Machine-learning estimates, not calculations

Calculations on Al(i) carrying total charge +1 in wurtzite ZnO with surrogate r2SCAN yield a long-range migration barrier of 1.09 eV.
Calculations on Ti interstitial in charge state +1 in β-Si3N4 with ML-estimated HSE06 yield a long-range migration barrier of 0.83 eV.
With surrogate HSE06, we obtain for mobile interstitial Pt in charge state +4 in rutile TiO2 a long-range migration barrier of 1.73 eV.
Calculations on diffusing Pt interstitials, q = +2 in bulk hexagonal BN with ML-estimated HSE06 yield a rate-limiting migration barrier of 0.65 eV.
With ML-estimated r2SCAN, we obtain for mobile interstitial Ti in the 0 charge state in 4H-SiC a migration barrier of 2.47 eV.
Calculations on diffusing Mo interstitials, q = +6 in SnO2 in P42/mnm (rutile) with ML-HSE06 yield an activation energy for migration of 1.37 eV.
Calculations on Mn migration by the interstitial mechanism in HfSiO4 in I41/amd (zircon-type, charge +1) with ML-estimated r2SCAN yield a migration energy of 0.51 eV.
With ML-estimated HSE06, we obtain for Be hopping via vacancies in ZnS in F-43m (zinc-blende, on Zn's site, paired with a vacancy of Zn, charge -2) a kinetic barrier to long-range diffusion of 1.58 eV.